# Values estimated by a neural network for possibly hypothetical materials

formula, space group, case, functional, remark, result
"B-Si-C glass (46 at.% Si and 7 at.% C, balance B, density 2.505 g/cm³)", -, -, ML-r2SCAN+rVV10, a learned potential made the glass, Young's modulus (Y) 184 GPa
CaMnO3(010) grown on Cu2WS4(001), -, -, ML-r2SCAN+rVV10 with HSE06 band edges, -, hole barrier from CaMnO3 into Cu2WS4 -0.5 eV
"Ca3Ti in contact with a-HfO2, with 4.5 interfacial O atoms per nm²", -, -, ML-r²SCAN, a learned potential made the glass; this method failed a lab check, effective workfunction Φ_eff 3.3 eV
Y6SbO12 (0001) surface, #148, -, ML-r²SCAN, -, surface energy per unit area 0.9 J/m²
a-Tb0.9Ga0.1O1.5–GaN interface, -, -, ML-r2SCAN with hybrid band edges, a learned potential made the glass; this method failed a lab check; 4f levels left out, "conduction band offset (CBO, Tb0.9Ga0.1O1.5 minus GaN) 1.2 eV"
Cu3Au(111)/rock salt-structured NaCl(001) interface, -, -, ML-r2SCAN+rVV10 with HSE06 band edges, -, n-type Schottky barrier 3.2 eV
amorphous As65Y28Sc7 oxynitride with 14% N, -, -, an ML model of a learned potential, -, mass per unit volume 4.4 g/cc
Sr3Fe2Ni4P6 (013) surface, #71, -, ML-r²SCAN, -, surface energy per unit area 0.9 J/m²
K2GeCl6, #225, -, ML-r²SCAN, -, shear modulus 9 GPa
amorphous Hf46Zr41Al13 oxide, -, -, ML-r2SCAN with HSE06's shift, a learned potential made the glass; this method failed a lab check, estimated optical gap E_opt from Tauc extrapolation 5.3 eV
KUVO6, #2, -, ML-r²SCAN, -, effective hole mass 6 m0
Nd3Sn2O9, #2, -, ML-HSE06, 4f levels left out, estimated band gap E_g 2.7 eV
scandium, #194, dilute solid solution of indium, ML-r²SCAN, -, solution energy relative to the elemental solute -1.3 eV
RbHf3PaS2O8, P63, -, ML-HSE06, -, estimated band gap E_g 2.5 eV
Pb3(BO3)2, #12, -, ML-r²SCAN, -, static dielectric constant κ 18
Li4GeRuO6, #5, "O self-interstitial (O_i), optimal growth conditions for forming the defect", ML-r2SCAN with HSE06 band edges, further charges may be stable, E_form (E_F at midgap) 2.9 eV
Y6TeO12, #148, "Dy on the Y site (Dy_Y), optimal growth conditions for forming the defect", ML-r2SCAN with HSE06 band edges, further charges may be stable, E_form (E_F at midgap) 0.0 eV
La2Ir2Ag (114) surface, #71, -, ML-r²SCAN, -, surface energy per unit area 1.1 J/m²
Ag2F(10-10)/Cd(0001) interface, -, -, ML-r2SCAN+rVV10, this method failed a lab check, work of separation per unit area 1.4 J/m²
"CdSe/MgSeTe (Te content 68.75%) interface, (001) orientation, at the in-plane lattice constant of CdTe", -, -, ML-HSE06 + SOC, this method failed a lab check, electron barrier from CdSe into MgSe0.3125Te0.6875 1.4 eV
Y6Fe3H14, P-1, -, ML-HSE06, -, estimated band gap E_g 1.5 eV
ordered Ga0.5Al0.5As, #33, Mn on the Ga site (Mn_Ga), ML-HSE06, further charges may be stable, (−/0) acceptor level above the valence band 0.2 eV
Se0.44Sb0.29Ge0.27 glass, -, -, ML-r2SCAN+D3, a learned potential made the glass, estimated bandgap energy with band tails omitted 1.2 eV
"F-43m BeS(110) on R-3m GeSb2Te4(0001), fit 2", -, -, ML-r2SCAN+rVV10 with HSE06 band edges, -, hole barrier from BeS into GeSb2Te4 -2.4 eV